amorphous SiO2/HfO2 with an oxide layer of 75% Ho and 25% P | ML-r2SCAN (remark: a learned potential made the glass; this method failed a lab check; the HfO2 is largely crystalline) | threshold shift -0.316 V
a-SiO2/(Pa,Cs)Ox/a-HfO2 (interlayer with Pa:Cs = 50:50 and 3.6×10¹⁴ cations cm⁻²) | ML-r2SCAN (remark: a learned potential made the glass; this method failed a lab check; the HfO2 is largely crystalline) | threshold shift -0.931 V
amorphous SiO2/HfO2 stack with an oxide layer whose cations are 50% praseodymium and 50% zirconium | ML-r2SCAN (remark: a learned potential made the glass; this method failed a lab check; the HfO2 is largely crystalline) | threshold shift -0.373 V
amorphous SiO2/HfO2 stack with an oxide layer whose cations are 75% zirconium and 25% yttrium | ML-r2SCAN (remark: a learned potential made the glass; this method failed a lab check; the HfO2 is largely crystalline) | threshold shift -0.152 V
amorphous SiO2/HfO2 stack with an oxide layer whose cations are 75% tungsten and 25% magnesium | ML-r2SCAN (remark: a learned potential made the glass; this method failed a lab check; the HfO2 is largely crystalline) | threshold shift -0.194 V
amorphous SiO2/HfO2 with an oxide layer of 75% Po and 25% Ra | ML-r2SCAN (remark: a learned potential made the glass; this method failed a lab check; the HfO2 is largely crystalline) | threshold shift -1.104 V
amorphous SiO2/HfO2 stack with an oxide layer whose cations are 75% samarium and 25% tin | ML-r2SCAN (remark: a learned potential made the glass; this method failed a lab check; the HfO2 is largely crystalline) | threshold shift -0.395 V
amorphous SiO2/HfO2 stack with an oxide layer whose cations are 75% zirconium and 25% aluminum | ML-r2SCAN (remark: a learned potential made the glass; this method failed a lab check; the HfO2 is largely crystalline) | threshold shift -0.028 V
amorphous SiO2–HfO2 dielectric stack incorporating an interlayer of ytterbium oxide | ML-r2SCAN (remark: a learned potential made the glass; this method failed a lab check; the HfO2 is largely crystalline) | threshold shift -0.253 V
amorphous SiO2/HfO2 with an oxide layer of 75% Ag and 25% Rb | ML-r2SCAN (remark: a learned potential made the glass; this method failed a lab check; the HfO2 is largely crystalline) | threshold shift -1.287 V
amorphous SiO2/HfO2 with an oxide layer of 50% Na and 50% V | ML-r2SCAN (remark: a learned potential made the glass; this method failed a lab check; the HfO2 is largely crystalline) | threshold shift -1.096 V
amorphous SiO2–HfO2 dielectric stack incorporating an interlayer of neodymium oxide | ML-r2SCAN (remark: a learned potential made the glass; this method failed a lab check; the HfO2 is largely crystalline) | threshold shift -0.574 V
amorphous SiO2/HfO2 stack with an oxide layer whose cations are 50% magnesium and 50% europium | ML-r2SCAN (remark: a learned potential made the glass; this method failed a lab check; the HfO2 is largely crystalline) | threshold shift -0.382 V
amorphous SiO2/HfO2 stack with an oxide layer whose cations are 75% technetium and 25% indium | ML-r2SCAN (remark: a learned potential made the glass; this method failed a lab check; the HfO2 is largely crystalline) | threshold shift -0.183 V
amorphous SiO2/HfO2 with an oxide layer of 50% Ce and 50% Nb | ML-r2SCAN (remark: a learned potential made the glass; this method failed a lab check; the HfO2 is largely crystalline) | threshold shift -0.437 V
a-SiO2/(Ce,Yb)Ox/a-HfO2 (interlayer with Ce:Yb = 50:50 and 3.6×10¹⁴ cations cm⁻²) | ML-r2SCAN (remark: a learned potential made the glass; this method failed a lab check; the HfO2 is largely crystalline) | threshold shift -0.345 V
amorphous SiO2/HfO2 stack with an oxide layer whose cations are 75% gallium and 25% zirconium | ML-r2SCAN (remark: a learned potential made the glass; this method failed a lab check; the HfO2 is largely crystalline) | threshold shift 0.078 V
amorphous SiO2/HfO2 stack with an oxide layer whose cations are 75% gallium and 25% gadolinium | ML-r2SCAN (remark: a learned potential made the glass; this method failed a lab check; the HfO2 is largely crystalline) | threshold shift -0.056 V
amorphous SiO2/HfO2 stack with an oxide layer whose cations are 75% tantalum and 25% vanadium | ML-r2SCAN (remark: a learned potential made the glass; this method failed a lab check; the HfO2 is largely crystalline) | threshold shift -0.285 V
amorphous SiO2/HfO2 stack with an oxide layer whose cations are 75% aluminum and 25% silver | ML-r2SCAN (remark: a learned potential made the glass; this method failed a lab check; the HfO2 is largely crystalline) | threshold shift -0.351 V
amorphous SiO2/HfO2 with an oxide layer of 50% Ta and 50% Y | ML-r2SCAN (remark: a learned potential made the glass; this method failed a lab check; the HfO2 is largely crystalline) | threshold shift -0.194 V
amorphous SiO2/HfO2 stack with an oxide layer whose cations are 75% dysprosium and 25% zirconium | ML-r2SCAN (remark: a learned potential made the glass; this method failed a lab check; the HfO2 is largely crystalline) | threshold shift -0.311 V
a-SiO2/(Ba,Zr)Ox/a-HfO2 (interlayer with Ba:Zr = 50:50 and 10.9×10¹⁴ cations cm⁻²) | ML-r2SCAN (remark: a learned potential made the glass; this method failed a lab check; the HfO2 is largely crystalline) | threshold shift -0.860 V
amorphous SiO2/HfO2 stack with an oxide layer whose cations are 75% titanium and 25% lanthanum | ML-r2SCAN (remark: a learned potential made the glass; this method failed a lab check; the HfO2 is largely crystalline) | threshold shift -0.219 V